a ZnSe(110)/4H SiC(0001)A stack was studied in ML-r2SCAN+rVV10 with HSE06 band edges, where its VBO (ZnSe relative to SiC) equals 0.26 eV.

a cubic ZnS(110)/SrNb2O6(010) stack, coincidence cell 2 was studied in ML-r2SCAN+rVV10 with HSE06 band edges, where its VBO (ZnS relative to SrNb2O6) equals 2.02 eV.

a GaP(110)/tetragonal HfO2(101) stack was studied in ML-r2SCAN+rVV10 with HSE06 band edges, where its VBO (GaP relative to HfO2) equals 3.20 eV.

a Ba2ZrO4(001)/LaN(100) stack was studied in ML-r2SCAN+rVV10 with HSE06 band edges, where its VBO (Ba2ZrO4 relative to LaN) equals -2.47 eV.

an As2S3(010)/MoSe2(0001) stack was studied in ML-r2SCAN+rVV10 with HSE06 band edges, where its VBO (As2S3 relative to MoSe2) equals -0.89 eV.

Within ML-r2SCAN+rVV10 with HSE06 band edges, a LiI(111)/SnS2(0001) stack is found to have a VBO (LiI relative to SnS2) of 1.52 eV.

a LiZnN(110)/MgMoO4(010) stack was studied in ML-r2SCAN+rVV10 with HSE06 band edges, where its VBO (LiZnN relative to MgMoO4) equals 3.42 eV.

an AlGa3N4(010) [wurtzite (11-20)]/cubic CdSe(110) stack was studied in ML-r2SCAN+rVV10 with HSE06 band edges, where its VBO (AlGa3N4 relative to CdSe) equals -0.66 eV.

Within ML-r2SCAN+rVV10 with HSE06 band edges, a SrIn2P2(0001)/Al4C3(0001) stack is found to have a VBO (SrIn2P2 relative to Al4C3) of 1.20 eV.

an Ag2GeS3(010)/SrCaGe(001) stack was studied in ML-r2SCAN+rVV10 with HSE06 band edges, where its VBO (Ag2GeS3 relative to SrCaGe) equals -1.12 eV.

F-43m AlSb(110) on Pnma Sr2Sn(100) was studied in ML-r2SCAN+rVV10 with HSE06 band edges, where its VBO (AlSb relative to Sr2Sn) equals -0.59 eV.

Pm-3m CsCl(100) on R-3m RbLaO2(0001), fit 2 was studied in ML-r2SCAN+rVV10 with HSE06 band edges, where its VBO (CsCl relative to RbLaO2) equals -3.64 eV.

Within ML-r2SCAN+rVV10 with HSE06 band edges, a SnTe(100)/Li3P(0001) stack, coincidence cell 2 is found to have a VBO (SnTe relative to Li3P) of 0.72 eV.

a CaB2O4(001)/CaS(100) stack was studied in ML-r2SCAN+rVV10 with HSE06 band edges, where its VBO (CaB2O4 relative to CaS) equals -2.21 eV.

Within ML-r2SCAN+rVV10 with HSE06 band edges, a CaTiO3(100)/CdTe(110) stack is found to have a VBO (CaTiO3 relative to CdTe) of -2.65 eV.

a CaF2(110)/ZnGa2O4(111) stack was studied in ML-r2SCAN+rVV10 with HSE06 band edges, where its VBO (CaF2 relative to ZnGa2O4) equals -2.89 eV.

Within ML-r2SCAN+rVV10 with HSE06 band edges, a rhombohedral InSe(0001)/rhombohedral Ga2O3(01-12) stack is found to have a VBO (InSe relative to Ga2O3) of 2.15 eV.

Within ML-r2SCAN+rVV10 with HSE06 band edges, a GeSe(001)/Bi2S3(100) stack is found to have a VBO (GeSe relative to Bi2S3) of 1.39 eV.

I222 Ag2BaSnSe4(010) on P63/mmc MoSe2(0001) was studied in ML-r2SCAN+rVV10 with HSE06 band edges, where its VBO (Ag2BaSnSe4 relative to MoSe2) equals 0.36 eV.

I4/mmm BaO2(001) on P21/c TaON(100) was studied in ML-r2SCAN+rVV10 with HSE06 band edges, where its VBO (BaO2 relative to TaON) equals 1.09 eV.

Within ML-r2SCAN+rVV10 with HSE06 band edges, a SrN2O6(100)/Ge(100) stack, coincidence cell 2 is found to have a VBO (SrN2O6 relative to Ge) of -5.11 eV.

Within ML-r2SCAN+rVV10 with HSE06 band edges, a RbHoS2(11-20)/Ca2Ge(001) stack, coincidence cell 2 (remark: 4f levels left out) is found to have a VBO (RbHoS2 relative to Ca2Ge) of -3.01 eV.

Within ML-r2SCAN+rVV10 with HSE06 band edges, P4/nmm LaSF(101) on P63/mmc MoSe2(0001) is found to have a VBO (LaSF relative to MoSe2) of -1.07 eV.

Within ML-r2SCAN+rVV10 with HSE06 band edges, a ZnAl2Te4(100)/Bi2Al4O9(001) stack, coincidence cell 2 is found to have a VBO (ZnAl2Te4 relative to Bi2Al4O9) of 0.02 eV.

Within ML-r2SCAN+rVV10 with HSE06 band edges, a NaHF2(01-12)/Ca2Al2O5(010) stack is found to have a VBO (NaHF2 relative to Ca2Al2O5) of -4.33 eV.

Within ML-r2SCAN+rVV10 with HSE06 band edges, a CaPtO3(110)/Pb2O3(100) stack is found to have a VBO (CaPtO3 relative to Pb2O3) of 0.31 eV.

an Ag2BaSnS4(010)/Si(111) stack, coincidence cell 3 was studied in ML-r2SCAN+rVV10 with HSE06 band edges, where its VBO (Ag2BaSnS4 relative to Si) equals 0.17 eV.

a RbIO3(11-20)/MgB4(101) stack was studied in ML-r2SCAN+rVV10 with HSE06 band edges, where its VBO (RbIO3 relative to MgB4) equals -2.78 eV.

a HgCdO2(100)/SrMoO4(112) stack was studied in ML-r2SCAN+rVV10 with HSE06 band edges, where its VBO (HgCdO2 relative to SrMoO4) equals 1.67 eV.

Within ML-r2SCAN+rVV10 with HSE06 band edges, a SrS(100)/rhombohedral InSe(0001) stack is found to have a VBO (SrS relative to InSe) of 0.35 eV.

an In6S7(100)/rhombohedral InSe(0001) stack was studied in ML-r2SCAN+rVV10 with HSE06 band edges, where its VBO (In6S7 relative to InSe) equals 0.60 eV.

a Bi2MoO6(100)/InGaP2(100) [zincblende (110)] stack was studied in ML-r2SCAN+rVV10 with HSE06 band edges, where its VBO (Bi2MoO6 relative to InGaP2) equals -2.40 eV.